Estimated by a model fitted to DFT

[estimated HSE06] monoclinic ZrO2, nearest-neighbour configuration of an extra Li atom between lattice sites and the F-on-O substitution: complex binding energy for total charge 0 = 0.37 eV
[estimated HSE06] β-Ga2O3, Na occupying one Ga site paired with an interstitial H atom at nearest-neighbour distance: binding energy for E_F pinned at the conduction band's bottom = 1.4 eV
[ML-HSE06] hexagonal La2O3, complex of Be substituting for La and Cu in place of one La atom: binding energy associated with Be_La(-1) + Cu_La(-1) → Be_La–Cu_La(-2) = 0.39 eV
[ML-predicted HSE06] periclase (MgO), Ti atom occupying a Mg site beside As in place of one Mg atom: pair binding energy (As_Mg(-1) + Ti_Mg(0) → As_Mg–Ti_Mg(-1)) = 0.8 eV
[estimated HSE06] β-Si3N4, C in place of one Si atom next to a Mg_Si substitution: binding energy (positive if they attract) (C_Si(0) + Mg_Si(-2) → C_Si–Mg_Si(-2)) = 0.62 eV
[ML-estimated HSE06] wurtzite GaN, complex of a single Ga interstitial and a single Be interstitial at nearest-neighbour separation: equilibrium binding energy at the valence band's top = -2.05 eV
[ML-HSE06] InGaZnO4 in P2/m, Mg on Zn's site next to Si on In's site, an ordered alloy: binding energy (attraction positive) for Mg_Zn(0) + Si_In(+1) → Mg_Zn–Si_In(+1) = 0.08 eV
[estimated HSE06] diamond, Sn_C-Zn_C complex: binding energy of the complex formed via Sn_C(0) + Zn_C(0) → Sn_C–Zn_C(0) = 3.9 eV
[ML-HSE06] 4H-SiC, cobalt substituting for silicon paired with interstitial hydrogen: E_B (neutral) = 2.92 eV
[ML-HSE06] wurtzite ZnO in P63mc, nearest-neighbor pair of a S_O substitution and C substituting for O: energy released by the reaction C_O(+4) + S_O(0) → C_O–S_O(+4) = 0.79 eV
[ML-estimated HSE06] Hf0.5Zr0.5O2 in hafnia's polar orthorhombic form, with Hf and Zr in alternate (001) planes, F_i defect immediately neighbouring one Sr atom in place of a host Hf atom: pair binding energy (Sr_Hf(-2) + F_i(-1) → Sr_Hf–F_i(-3)) = 0.42 eV
[ML-predicted HSE06] diamond cubic Si, Pd_Si-Li_i complex: binding energy for E_F pinned at the conduction band's bottom = 0.9 eV
[ML-predicted HSE06] monoclinic HfO2, Na on Hf's site next to interstitial Li: binding energy with pair and constituents neutral = 5.39 eV
[ML-HSE06] α-Al2O3, Li on Al's site next to W on Al's site: fixed-charge binding energy (q = 0) = 2 eV
[ML-estimated HSE06] BN in F-43m, Ga_N-Li_i complex: binding energy of the complex formed via Ga_N(+2) + Li_i(+1) → Ga_N–Li_i(+3) = -0.5 eV
[ML-estimated HSE06] 2H-AlN, C on Al's site next to interstitial H: energy lowering upon pairing, C_Al(+1) + H_i(+1) → C_Al–H_i(+2) = 1.14 eV